Machine-learning estimates for possibly hypothetical materials (not simulated directly).

With ML-r2SCAN, we obtain for TiMnHgW2Au (P-1) a B_0 of 147 GPa.

Calculations on Al2InFeSe6 (R3m) with ML-r²SCAN and r²SCAN+rVV10 yield a static dielectric constant of 16.1.